Estimated by a model fitted to DFT

crystal, method, work of separation [J/m²]
Li(110) (Im-3m) on top of Ho(0001) (P6_3/mmc), estimated r²SCAN+rVV10, 1.53